These calculated values have been blurred a little, so none is exact

We ran approximate HSE06 on a complex of N incorporated on the O sublattice and N incorporated on the O sublattice in m-ZrO₂ and found that its (2+/+) double donor level above the valence band is 2.2 eV.
When a complex of Mg incorporated on the Si sublattice and B incorporated on the Si sublattice in alpha-quartz SiO₂ in P3₂21, trigonal is calculated with approximate HSE06 (remark: B_Si–Mg_Si(-3) may not be converged), the (2-/3-) triple acceptor level above the valence band is 5.3 eV.